Estimated by a model fitted to DFT

the NbGa$_3$(112) [I4/mmm]/Hf$_2$Te(001) [C2/m] interface was studied in estimated r2SCAN+rVV10, where its interfacial work of separation equals 1.7 J/m².
the MoN(11$\bar{2}$0) [P6$_3$mc]/ScPt$_3$(111) [Pm$\bar{3}$m] interface was studied in estimated r2SCAN+rVV10, where its interfacial work of separation equals 3.8 J/m².
Within estimated r2SCAN+rVV10, R-3 Pd20Te7(11-20) on P-3m1 Co2AlSi2(0001) is found to have an interfacial work of separation of 2.9 J/m².
the NiGe(101) [Pnma]/Sb$_2$Se$_3$(101) [Pnma] interface was studied in estimated r2SCAN+rVV10 (remark: this method failed a lab check: work of separation), where its interfacial work of separation equals 1.2 J/m².
the SrMg$_2$Bi$_2$(0001) [P$\bar{3}$m1]/BaSiF$_6$(11$\bar{2}$0) [R$\bar{3}$m] interface was studied in estimated r2SCAN+rVV10, where its interfacial work of separation equals 0.5 J/m².
the MgPd(110) [Pm$\bar{3}$m]/BN(0001) [P6$_3$/mmc] interface was studied in estimated r2SCAN+rVV10 (remark: this method failed a lab check: work of separation), where its interfacial work of separation equals 0.4 J/m².
Within estimated r2SCAN+rVV10, Fm-3m Co2MnSi(111) on F-43m BAs(111)A (remark: this method failed a lab check: work of separation) is found to have an interfacial work of separation of 3.6 J/m².
Within estimated r2SCAN+rVV10, I4/mcm Ir3Si(001) on Fm-3m KBr(100) (remark: this method failed a lab check: work of separation) is found to have an interfacial work of separation of 0.6 J/m².
the CoSn(0001) [P6/mmm]/PtIn$_2$(111) [Fm$\bar{3}$m] interface was studied in estimated r2SCAN+rVV10, where its interfacial work of separation equals 2.1 J/m².
Within estimated r2SCAN+rVV10, the Pd$_2$B(101) [Pnnm]/TbHg(110) [Pm$\bar{3}$m] interface is found to have an interfacial work of separation of 3 J/m².
Within estimated r2SCAN+rVV10, the Gd$_2$BiO$_2$(101) [I4/mmm]/Al(100) [Fm$\bar{3}$m] interface is found to have an interfacial work of separation of 1.1 J/m².
Within estimated r2SCAN+rVV10, the TbAs(100) [Fm$\bar{3}$m]/SrCuAs(10$\bar{1}$0) [P6$_3$/mmc] interface (remark: this method failed a lab check: work of separation) is found to have an interfacial work of separation of 1.2 J/m².
the V$_3$B$_2$(100) [P4/mbm]/LiBr(110) [Fm$\bar{3}$m] interface was studied in estimated r2SCAN+rVV10 (remark: this method failed a lab check: work of separation), where its interfacial work of separation equals 1.2 J/m².
I-42d AgAlSe2(101) on P63/mmc AgAlO2(10-10) was studied in estimated r2SCAN+rVV10, where its interfacial work of separation equals 1 J/m².
Pnnm NiSb2(101) on Cmmm Ta5B6(010) was studied in estimated r2SCAN+rVV10, where its interfacial work of separation equals 2.8 J/m².
the W(110) [Im$\bar{3}$m]/CaAg(001) [Cmcm] interface was studied in estimated r2SCAN+rVV10, where its interfacial work of separation equals 2.4 J/m².
Within estimated r2SCAN+rVV10, the Ge$_2$As$_2$Te$_5$(0001) [P$\bar{3}$m1]/InSe(0001) [P6$_3$/mmc] interface is found to have an interfacial work of separation of 0.3 J/m².
P2/c ZnWO4(110) on P63/mmc ScAl3C3(0001) was studied in estimated r2SCAN+rVV10, where its interfacial work of separation equals 2.9 J/m².
the FePd(001) [P4/mmm]/MgS(100) [Fm$\bar{3}$m] interface was studied in estimated r2SCAN+rVV10 (remark: this method failed a lab check: work of separation), where its interfacial work of separation equals 1.3 J/m².
Within estimated r2SCAN+rVV10, the MoO$_2$(001) [P4$_2$/mnm]/Ca$_3$PN(110) [Pm$\bar{3}$m] interface (remark: this method failed a lab check: work of separation) is found to have an interfacial work of separation of 1.8 J/m².
the Na(100) [Im$\bar{3}$m]/BaMg$_2$Sb$_2$(0001) [P$\bar{3}$m1] interface was studied in estimated r2SCAN+rVV10 (remark: this method failed a lab check: work of separation), where its interfacial work of separation equals 0.5 J/m².
the Ru$_2$Si(010) [Pnma]/SiC(110) [F$\bar{4}$3m] interface was studied in estimated r2SCAN+rVV10 (remark: this method failed a lab check: work of separation), where its interfacial work of separation equals 3.8 J/m².
Within estimated r2SCAN+rVV10, the CoSn$_2$(110) [I4/mcm]/PdSb$_2$(100) [Pa$\bar{3}$] interface is found to have an interfacial work of separation of 1.6 J/m².
the TiSb$_2$(112) [I4/mcm]/NdMg$_2$(111) [Fd$\bar{3}$m] interface was studied in estimated r2SCAN+rVV10, where its interfacial work of separation equals 2.2 J/m².